Surrogate-model predictions for possibly hypothetical materials:

* WNi2Cu2Sc (Amm2, No. 38): ML-r2SCAN meta-GGA compression modulus 183 GPa